ML-r²SCAN with hybrid band edges predicts that amorphous Zr0.9Ta0.1O2.05 on 4H-SiC (remark: a learned potential made the glass; this method failed a lab check) has an electron tunneling barrier of 0.30 eV. ML-r²SCAN+rVV10 with HSE06 band edges predicts that AlP (110) [F-43m] contacted by Ti3B4 (001) [Immm] (remark: this method failed a lab check) has an n-type Schottky barrier of 0.76 eV. ML-r²SCAN+rVV10 gives TaBO4 (100) [I4_1/amd] covered by Ni3Sn4 (100) [C2/m], coincidence cell 2 (remark: this method failed a lab check) an interfacial work of separation of 1.18 J/m^2. ML-r2SCAN predicts that Ni8GeSi2 (Immm) has a bulk modulus B of 210 GPa. ML-r²SCAN+rVV10 gives a neutral Cd vacancy in Rb2CdSiTe4 (Pbcn) (Cd-rich) a defect formation energy of 2.19 eV. ML-HSE06 predicts that URb5O6 (C2/m) has a formation enthalpy of -2.04 eV per atom. ML-r²SCAN+rVV10 with HSE06 band edges predicts that NiAl (110) on La2O3 (0001) (A-type sesquioxide type) has an n-type Schottky barrier of 1.98 eV. ML-HSE06 predicts that K3Ca3GaP4 (P63mc) has an ion-clamped dielectric constant of 5.73. ML-RPBE gives RhBi2Al8Mn4Th(111) surface (P-4m2) a DFT-RPBE adsorption energy E_ads of N of -1.06 eV. ML-r²SCAN with HSE06 band edges predicts that the C vacancy (VC) in C11H9N5O6 (P-1) (remark: further charges may be stable) has a (+/0) CTL above the VBM of 0.27 eV. ML-r2SCAN predicts that CoLa2Ca2 (P4/mmm) has a modulus of rigidity of 16.3 GPa. ML-r²SCAN+rVV10 predicts that the Pd (100)/1L-GeS contact has an unrelaxed work of separation W_sep of 2.96 J/m^2. ML-r2SCAN gives the (201) surface of Na2MgCl4 (Pbam) an IP of 7.23 eV. ML-r²SCAN+rVV10 predicts that P4132 Nb3Al2C(100) on Pm-3m ScPt(110) (remark: this method failed a lab check) has an interfacial work of separation of 3.09 J/m^2. ML-HSE06 with spin–orbit coupling predicts that Hg0.5625Zn0.375Mg0.0625S0.625Se0.125Te0.25/CdS0.25Se0.625Te0.125, coherently strained to (001)-oriented InP (remark: this method failed a lab check) has an electron barrier from Hg0.5625Zn0.375Mg0.0625S0.625Se0.125Te0.25 into CdS0.25Se0.625Te0.125 of 0.29 eV. ML-r²SCAN+rVV10 predicts that melt-quenched amorphous silicon boron oxynitride (B/(Si+B) = 0.06, N/(N+O) = 0.23) (remark: a learned potential made the glass) has an E-modulus of 97 GPa. ML-r2SCAN gives Zr16Sr15Si16 (I4mm) a bulk modulus B of 49.1 GPa. ML-r²SCAN+rVV10 gives Sr2Nb2O7 (010) [Cmcm] covered by TiB2 (0001) [P6/mmm] (remark: this method failed a lab check) an interfacial work of separation of 2.49 J/m^2. ML-r2SCAN gives NbHfLu2O4 (P2_1/m) a modulus of rigidity of 83 GPa. ML-r²SCAN+rVV10 with HSE06 band edges gives CsF (100) [Fm-3m]/LiI (100) [Fm-3m] a hole barrier from CsF into LiI of -1.93 eV. ML-r²SCAN+rVV10 gives InCsS2 (C2/c) (remark: without LO-TO splitting) a maximum zone-center phonon frequency (no LO-TO splitting) of 346 cm⁻¹. ML-r²SCAN with HSE06 band edges predicts that Si vacancy in HfSiO4 (P1) (in the growth that favours it most) (remark: further charges may be stable) has a defect formation energy with EF halfway between the VBM and CBM of 3.30 eV. ML-r2SCAN predicts that melt-quenched amorphous gallium boron oxynitride (B/(Ga+B) = 0.49, N/(N+O) = 0.16) (remark: a learned potential made the glass) has a static k value of 8.0. ML-RPBE gives Au3LaSr(001) surface (Cmcm) a DFT-RPBE adsorption energy E_ads of N of 0.03 eV. ML-r²SCAN+rVV10 with HSE06 band edges predicts that the Al (100)/1L-α-In2Se3 (octahedral In down) contact (remark: this method failed a lab check) has an n-type Schottky barrier of -0.01 eV. ML-HSE06 with spin–orbit coupling gives Si0.84375Ge0.0625Sn0.09375/Si0.78125Ge0.125Sn0.09375 on Si0.25Ge0.75(001) (remark: this method failed a lab check) a hole barrier from Si0.84375Ge0.0625Sn0.09375 into Si0.78125Ge0.125Sn0.09375 of -0.03 eV. ML-r²SCAN+rVV10 predicts that I4/mcm Ir3Si(110) on P-3m1 Sb2Te(0001) (remark: this method failed a lab check) has an interfacial work of separation of 2.95 J/m^2. ML-r²SCAN+rVV10 predicts that melt-quenched amorphous aluminum lanthanum hafnium oxynitride (La/(Al+La+Hf) = 0.23, Hf/(Al+La+Hf) = 0.14, N/(N+O) = 0.13) (remark: a learned potential made the glass) has a formation energy of -3.16 eV per atom. ML-HSE06 with spin–orbit coupling gives In0.875Al0.125As/MgSe on GaSb(001) (remark: this method failed a lab check) a hole barrier from In0.875Al0.125As into MgSe of 1.66 eV. ML-HSE06 with spin–orbit coupling gives InAlP (In content 75%)/GaSb, coherently strained to (001)-oriented GaAs (remark: this method failed a lab check) a hole barrier from In0.75Al0.25P into GaSb of -1.59 eV. ML-r²SCAN+rVV10 gives Im-3m Fe(100) on Pnna GeAsSe(001) (remark: this method failed a lab check) an interfacial work of separation of 1.85 J/m^2. ML-r²SCAN+rVV10 with HSE06 band edges gives monolayer BiOCl on TaN(110) (remark: this method failed a lab check) an n-type Schottky barrier of -0.07 eV.